A fitted model's guesses for materials that may not exist (not simulated directly):

ML-DFT-r2SCAN run on monoclinic KH₃PO₃F (P2₁/c) (remark: without LO-TO splitting) finished: top zone-centre optical mode = 2875 cm-1
ML-r2SCAN+U run on tetragonal Sr₂CoO₃F (P4/nmm) (remark: without LO-TO splitting) finished: top zone-centre optical mode = 616 cm-1